Surrogate-model predictions for possibly hypothetical materials.

1. MgTi5Pt6 (Immm): ML-r2SCAN plasma energy 3.24 eV